rhombohedral K2Pd3 in R32 | ML-DFT-r2SCAN | unscreened plasma energy of free electrons 2.1 eV
tetragonal Mg3Al4 in I4/mmm | ML-DFT-r2SCAN | unscreened plasma energy of free electrons 8.5 eV
orthorhombic Mn2Ti3Ge7 in Cmmm | ML-DFT-r2SCAN | unscreened plasma energy of free electrons 2.6 eV
Y3Zn4Co7 in C2/m | ML-DFT-r2SCAN | unscreened plasma energy of free electrons 3.0 eV
Al7CuRh in P312 | ML-DFT-r2SCAN | unscreened plasma energy of free electrons 4.8 eV
monoclinic ZnCa2Ge in P2_1/m | ML-DFT-r2SCAN | unscreened plasma energy of free electrons 1.2 eV
tetragonal TaSiAs in P4/nmm | ML-DFT-r2SCAN | unscreened plasma energy of free electrons 2.9 eV
hexagonal V2Ta3Ge3 in P6_3/mcm | ML-DFT-r2SCAN | unscreened plasma energy of free electrons 2.2 eV
RhPd3Ga in Cmcm | ML-DFT-r2SCAN | unscreened plasma energy of free electrons 3.9 eV
orthorhombic Ga6Fe2Ca in Immm | ML-DFT-r2SCAN | unscreened plasma energy of free electrons 2.9 eV
cubic SnCuLa in F-43m | ML-DFT-r2SCAN | unscreened plasma energy of free electrons 1.4 eV
orthorhombic SnSb2 in Cmmm | ML-DFT-r2SCAN | unscreened plasma energy of free electrons 9.2 eV
MgTiAlGa3Ni2 in Fmmm | ML-DFT-r2SCAN | unscreened plasma energy of free electrons 3.8 eV
Cr5RuSi2 in P-4m2 | ML-DFT-r2SCAN | unscreened plasma energy of free electrons 3.8 eV
hexagonal Bi2MnZr6 in P-62m | ML-DFT-r2SCAN | unscreened plasma energy of free electrons 2.2 eV
orthorhombic Hf44SrB90 in Cmmm | ML-DFT-r2SCAN | unscreened plasma energy of free electrons 3.7 eV
hexagonal RuMgAl in P-62m | ML-DFT-r2SCAN | unscreened plasma energy of free electrons 4.0 eV
SrAl3 in P63/mmc | ML-DFT-r2SCAN | unscreened plasma energy of free electrons 4.3 eV
trigonal Rh2Cu4Fe9Zr9 in P321 | ML-DFT-r2SCAN | unscreened plasma energy of free electrons 2.2 eV
orthorhombic Ga4Pd3Mg2 in Cmce | ML-DFT-r2SCAN | unscreened plasma energy of free electrons 5.1 eV
monoclinic Rh3Cu9Zr5Hf2 in P2_1/m | ML-DFT-r2SCAN | unscreened plasma energy of free electrons 2.6 eV
Hf4RuIr3 in I4/mmm | ML-DFT-r2SCAN | unscreened plasma energy of free electrons 4.8 eV
cubic Ag8Ni4Ga12Y9 in F-43m | ML-DFT-r2SCAN | unscreened plasma energy of free electrons 2.3 eV
tetragonal NbPrAs in I4/mmm | ML-DFT-r2SCAN | unscreened plasma energy of free electrons 3.6 eV